1. TiVPdO6 (P4_2nm): ML-r²SCAN and PBEsol+U maximum longitudinal piezoelectric strain constant 3.1 pC/N
2. Gd2LaF9 (Cmmm): ML-r2SCAN meta-GGA C12 57 GPa